Neural-network predictions for real and hypothetical materials:

At the ML-HSE06 with spin-orbit coupling where it matters, averaged at 300 K, over all directions level, AuBi4InCd2Se9 (P4, tetragonal) shows a ⟨m_h*⟩ (HSE06) of 0.50 m_e.
At the ML-r²SCAN+U+rVV10 level, Ti2Se2O7F2 (P-1, triclinic) shows a hole mass of 3.3 m_e.
At the ML-r²SCAN+U level, Tc4Cu6Mn3Ti2O24 (C222_1, orthorhombic) shows a hole mass of 4.6 m_e.
At the ML-DFT-r2SCAN level, Ca7Sr7NaH8N7 (P4/nmm, tetragonal) shows a hole mass of 2.68 m_e.
According to ML-r²SCAN+U, Co2Y3LaSb2O14 (Imma, orthorhombic) has a hole mass of 2.89 m_e.
At the ML-r²SCAN+rVV10 level, SnPbMg2P4 (I-4, tetragonal) shows a hole mass of 0.67 m_e.
At the ML-r²SCAN+U level, NiLu2TiO6 (R3) shows a hole mass of 8.4 m_e.
According to ML-r²SCAN+rVV10, K3Sb2Cl9 (P-3m1, trigonal) has a hole mass of 0.90 m_e.
According to ML-r²SCAN+rVV10, CaH4As2O8 (P1, triclinic) has a hole mass of 11.6 m_e.
According to ML-r²SCAN+rVV10, C6H4ClHgNO2 (C2/c, monoclinic) has a hole mass of 3.7 m_e.
At the ML-r²SCAN+U level, HfPt2O6 (R-3, rhombohedral) shows a hole mass of 3.6 m_e.
At the ML-DFT-r2SCAN level, RaTlIO6 (P312, trigonal) shows a hole mass of 6.9 m_e.
According to ML-r²SCAN+rVV10, Se16H12O2 (P-6, hexagonal) has a hole mass of 2.90 m_e.
According to ML-r²SCAN+rVV10, C12H14N2O2S (P2_1, monoclinic) has a hole mass of 9.5 m_e.
At the ML-r²SCAN+rVV10 level, C15H11FO (Cc, monoclinic) shows a hole mass of 8.9 m_e.
At the ML-r²SCAN+rVV10 level, Bi2Sr4O (P2_1/m, monoclinic) shows a hole mass of 0.43 m_e.
According to ML-r²SCAN+rVV10, RhAsO3 (C2/m) has a hole mass of 2.10 m_e.
At the ML-r²SCAN+rVV10 level, TlPS2 (C2/m) shows a hole mass of 0.88 m_e.
At the ML-r²SCAN+rVV10 level, Al2BaO2S2 (C2, monoclinic) shows a hole mass of 1.74 m_e.
According to ML-DFT-r2SCAN, ordered CdTe0.5S0.5 (P-4m2, tetragonal) has a hole mass of 0.58 m_e.
According to ML-r²SCAN+rVV10, K6AtCl5 (C2/m) has a hole mass of 3.9 m_e.
At the ML-r²SCAN+rVV10 level, C12H14N8S2 (Pc, monoclinic) shows a hole mass of 7.1 m_e.
According to ML-r²SCAN+rVV10, K2In4BI5F4 (P21/m) has a hole mass of 1.19 m_e.
At the ML-r²SCAN+rVV10 level, Tl3RbCs2I6 (C2/m, monoclinic) shows a hole mass of 2.33 m_e.
At the ML-DFT-r2SCAN level, Zn2AsN3 (R32, rhombohedral) shows a hole mass of 1.26 m_e.
According to ML-r²SCAN+rVV10, K4NpScU2Se12 (Fm-3m) has a hole mass of 0.85 m_e.
At the ML-r²SCAN+U level, NiVO3 (P-1) shows a hole mass of 8.9 m_e.
According to ML-r²SCAN+U, Co2HgBa3O6 (C2, monoclinic) has a hole mass of 5.9 m_e.
According to ML-r²SCAN+U+rVV10, MoK2Br5Cl (Fmm2, orthorhombic) has a hole mass of 2.29 m_e.
According to ML-r²SCAN+rVV10, Hg2CdZn2BeTe6 (P3m1, trigonal) has a hole mass of 0.53 m_e.
At the ML-DFT-r2SCAN level, Bi2Rh2ZrHf (Pm, monoclinic) shows a hole mass of 0.50 m_e.
According to ML-DFT-r2SCAN, Sm2MnTeO6 (P2_1/c, monoclinic) has a hole mass of 3.5 m_e.